# Predictions of a model fitted to DFT for possibly hypothetical materials

When the perovskite LaLuO3(100)/antifluorite K2Te(110) interface is calculated with ML-r2SCAN+rVV10 with HSE06 band edges, the VBM of the film relative to the substrate is -1.37 eV. We ran ML-r2SCAN+rVV10 with HSE06 band edges on interstitial Li in Li3TaTe4 (P-43m) (remark: further charges may be stable) and found that its (0/+) charge transition level above the VBM is 2.05 eV. When V and Ta on each other's sites in N6TaTh2V (P21/c, #14) (charge: 0) is calculated with ML-DFT-r2SCAN, the defect formation energy E_form of a closely spaced antisite pair is 0.48 eV. When the (010) surface of Sr2AuTe (Cmcm) is calculated with ML-r2SCAN+rVV10, the work function Φ is 3.26 eV. We ran ML-r2SCAN+rVV10 on Mg4Se3S (R-3) (remark: without LO-TO splitting) and found that its highest phonon wavenumber at q = 0 (without LO–TO splitting) is 340 cm⁻¹. When Pb(111)/Sr-terminated SrZrO3(101) is calculated with ML-r2SCAN+rVV10 with HSE06 band edges, the Schottky barrier height for electrons is 2.16 eV. When the Pt3In/Ga2AsSb(001) metal-semiconductor junction is calculated with ML-r2SCAN with HSE06 band edges (remark: this method failed a lab check), the Schottky barrier height for electrons is 0.21 eV. When the (101) surface of RbTlTe (Pnma) is calculated with ML-DFT-r2SCAN, the VBM depth below vacuum is 3.49 eV. When the (010) surface plane of Pt2RaS4Sn (Cmcm, #63) is calculated with ML-r2SCAN+rVV10, the specific surface energy is 0.52 J m⁻². We ran ML-DFT-r2SCAN on InTa2Y8 (R-3, #148) and found that its bulk elastic modulus is 53 GPa. When the Fe3Si/Si(100) metal-semiconductor junction, with H segregated at the interface is calculated with ML-r2SCAN with HSE06 band edges (remark: this method failed a lab check), the Schottky barrier height for electrons is 0.50 eV. When the (10-11) surface plane of Cu2GeHf (P63/mmc, #194) is calculated with ML-DFT-r2SCAN, the work function Φ is 4.15 eV. When Nb2RhV (Ama2, #40) is calculated with ML-DFT-r2SCAN (remark: without LO-TO splitting), the highest phonon wavenumber at q = 0 (without LO–TO splitting) is 307 cm⁻¹. We ran ML-DFT-r2SCAN on a-SiO2/a-HfO2 (oxide layer: 50% P + 50% Zr, 3.6×10¹⁴ cations/cm²) (remark: a learned potential made the glass; this method failed a lab check; the HfO2 is largely crystalline) and found that its threshold voltage shift is -0.293 V. We ran ML-DFT-r2SCAN on La2Zn6Ga3 (P-62m) and found that its shear modulus G is 40.6 GPa. When a Nb antisite on the Y site in YNbO4 (yttrium niobate) (I41/a, #88) (in the growth that favours it most) is calculated with ML-r2SCAN with HSE06 band edges (remark: further charges may be stable), the midgap formation energy is -0.56 eV. When glassy zirconium magnesium germanium oxide (Zr0.64Mg0.24Ge0.12O1.76) is calculated with ML-DFT-r2SCAN (remark: a learned potential made the glass), the low-frequency dielectric constant is 19.0. We ran ML-r2SCAN+rVV10 with HSE06 band edges on CuAu(101)/LaGaO3(120) and found that its Schottky barrier height for electrons is 2.69 eV. When Ta(110)/B-terminated Mo2B(001) is calculated with ML-r2SCAN+rVV10 (remark: this method failed a lab check), the separation work is 5.50 J m⁻². We ran ML-DFT-HSE06 on AlBi2ClSe4 (C2/m, #12) and found that its predicted band gap Eg is 1.90 eV. We ran ML-DFT-r2SCAN on the (001) surface plane of AlInSr (P4/nmm, #129) and found that its work function Φ is 2.25 eV. When the (102) surface plane of B3GaSb4 (I-42m, #121) is calculated with ML-DFT-r2SCAN, the specific surface energy is 0.81 J m⁻². When MnFe2CuNi2S6 (C2/m) is calculated with ML-DFT-r2SCAN, the bulk elastic modulus is 71 GPa. We ran ML-DFT-r2SCAN on As2BaIrO8 (C2/m, #12) and found that its bulk elastic modulus is 64 GPa.